# Learned estimates of DFT results (not simulated directly)

Compound & Space group & Functional & Rms Fermi velocity [×10⁵ m/s] \\
\hline
Cu₈Ni₁₆Rh₃Au₆ & P6₃mc & ML-r2SCAN & 3.05 \\
AuNi₅Cu₂ & I4/mmm & ML-r2SCAN & 4.08 \\
TbMn2Si2 & I4/mmm & ML-r2SCAN & 3.14 \\
Y₃Pd₂CuAl₃ & P6̄2m & ML-r2SCAN & 4.70 \\